Output of a DFT surrogate for real and hypothetical materials (not simulated directly)

PbPd2Ca2 in P4/mbm | ML-DFT-r2SCAN | C12: 50 GPa